Values estimated by a neural network for known or invented materials.

[ML-r2SCAN+U] Zn2NiTeO6 (space group No. 14), T = 300 K: isotopically pure κ_ph = 4 W/(m K)
[ML-r2SCAN+rVV10] NaTbS2 (space group R-3m): isotopically pure average lattice thermal conductivity at 300 K (r2SCAN, BTE) = 4 W/(m K)
[ML-r2SCAN] SrSmMn2O4 (space group R-3m), temperature: 300: isotopically pure average lattice thermal conductivity at 300 K (r2SCAN, BTE) = 6 W/(m K)
[ML-r2SCAN] CaMg2Si3Ag6S12 (space group No. 8), T = 300 K: isotopically pure κ_ph = 0.4 W/(m K)
[ML-r2SCAN] Zn2WO5 (space group No. 141): isotopically pure average lattice thermal conductivity at 300 K (r2SCAN, BTE) = 1.9 W/(m K)
[ML-r2SCAN+rVV10] K2RbVS3Se (space group No. 12), temperature: 300: isotopically pure average lattice thermal conductivity at 300 K (r2SCAN, BTE) = 0.4 W/(m K)
[ML-r2SCAN+rVV10] Ni2TePS6 (space group No. 2), T = 300 K: isotopically pure κ_ph = 2.4 W/(m K)
[ML-r2SCAN] Ca7Al2Te3F14 (space group No. 164), T = 300 K: isotopically pure κ_ph = 1.7 W/(m K)
[ML-r2SCAN+rVV10] LaYCu2Se4 (space group P21): isotopically pure average lattice thermal conductivity at 300 K (r2SCAN, BTE) = 1.0 W/(m K)
[ML-r2SCAN] Bi3Ag9Mg3SnS13 (space group R3), temperature: 300: isotopically pure average lattice thermal conductivity at 300 K (r2SCAN, BTE) = 0.4 W/(m K)
[ML-r2SCAN] Hf3Si3Ni2Pd (space group No. 216), T = 300 K: isotopically pure κ_ph = 12 W/(m K)
[ML-r2SCAN] Y2MoO6 (space group No. 162), T = 300 K: isotopically pure κ_ph = 4 W/(m K)